Approximate values from a learned model for known or invented materials.

* C49-TiSi2 on β-Ga2O3(001): ML-r2SCAN with HSE06 band edges (remark: this method failed a lab check) φBn 0.02 eV
* WB deposited on GaN (0001): ML-r2SCAN with HSE06 band edges (remark: this method failed a lab check) φBn 1.36 eV
* ScIr2 deposited on Si (111), with P segregation: ML-r2SCAN with HSE06 band edges (remark: this method failed a lab check) φBn 0.49 eV
* YZn on Ga2AsSb(110): ML-r2SCAN with HSE06 band edges (remark: this method failed a lab check) φBn 0.01 eV
* AgZn deposited on AlGaN2 (000-1): ML-r2SCAN with HSE06 band edges (remark: this method failed a lab check) φBn 2.75 eV
* TaB deposited on Si (111), with Cl segregation: ML-r2SCAN with HSE06 band edges (remark: this method failed a lab check) φBn 0.48 eV
* VP on ZnO(10-10): ML-r2SCAN with HSE06 band edges (remark: this method failed a lab check) φBn -0.05 eV
* RuSb deposited on O-terminated diamond (001): ML-r2SCAN with HSE06 band edges (remark: this method failed a lab check) φBn 3.05 eV
* VNi2Ga on H-terminated diamond(110): ML-r2SCAN with HSE06 band edges (remark: this method failed a lab check) φBn 4.91 eV
* LaS deposited on AlGaN2 (000-1): ML-r2SCAN with HSE06 band edges (remark: this method failed a lab check) φBn 2.25 eV
* SrVO3 on β-Ga2O3(001): ML-r2SCAN with HSE06 band edges (remark: this method failed a lab check) φBn 0.51 eV
* Yb3Ge5 deposited on GaN (0001): ML-r2SCAN with HSE06 band edges (remark: this method failed a lab check) φBn 1.04 eV
* Rh2P deposited on Ge (111): ML-r2SCAN with HSE06 band edges (remark: this method failed a lab check) φBn 0.57 eV
* TaCr2 deposited on Si (001): ML-r2SCAN with HSE06 band edges (remark: this method failed a lab check) φBn 0.48 eV
* Pt3Pb on AlGaAs2(110): ML-r2SCAN with HSE06 band edges (remark: this method failed a lab check) φBn 0.98 eV
* ScNiGa2 on Si(110): ML-r2SCAN with HSE06 band edges (remark: this method failed a lab check) φBn 0.34 eV
* Zr3Cu4Si2 deposited on Si (001), with Te segregation: ML-r2SCAN with HSE06 band edges (remark: this method failed a lab check) φBn 0.24 eV
* LuSi deposited on diamond (111): ML-r2SCAN with HSE06 band edges (remark: this method failed a lab check) φBn 4.19 eV
* ZrNi2Ga deposited on diamond (111): ML-r2SCAN with HSE06 band edges (remark: this method failed a lab check) φBn 4.11 eV
* Ni5Ga3 deposited on α-Ga2O3 (0001): ML-r2SCAN with HSE06 band edges (remark: this method failed a lab check) φBn 1.17 eV
* ZrPd3 deposited on Ge (111): ML-r2SCAN with HSE06 band edges (remark: this method failed a lab check) φBn 0.61 eV
* Ni3B on 6H-SiC(0001): ML-r2SCAN with HSE06 band edges (remark: this method failed a lab check) φBn 1.16 eV
* Ca5Ge3 deposited on c-BN (001): ML-r2SCAN with HSE06 band edges (remark: this method failed a lab check) φBn 3.36 eV
* Hf4CuSi4 deposited on ZnSe (110): ML-r2SCAN with HSE06 band edges (remark: this method failed a lab check) φBn 0.70 eV
* Sc5Sn3 on β-Ga2O3(-201): ML-r2SCAN with HSE06 band edges (remark: this method failed a lab check) φBn -0.25 eV
* RuSb deposited on Si (001): ML-r2SCAN with HSE06 band edges (remark: this method failed a lab check) φBn 0.54 eV
* V2C deposited on Ga2AsSb (001): ML-r2SCAN with HSE06 band edges (remark: this method failed a lab check) φBn 0.11 eV
* LuB2 deposited on N-terminated diamond (001): ML-r2SCAN with HSE06 band edges (remark: this method failed a lab check) φBn 3.36 eV
* ErAu deposited on Si (001): ML-r2SCAN with HSE06 band edges (remark: this method failed a lab check; 4f levels left out) φBn 0.14 eV
* OsB2 deposited on AlN (10-10): ML-r2SCAN with HSE06 band edges (remark: this method failed a lab check) φBn 2.21 eV
* Rh3Te2 deposited on c-BN (110): ML-r2SCAN with HSE06 band edges (remark: this method failed a lab check) φBn 2.97 eV
* Hf3Si2 deposited on N-terminated diamond (110): ML-r2SCAN with HSE06 band edges (remark: this method failed a lab check) φBn 2.66 eV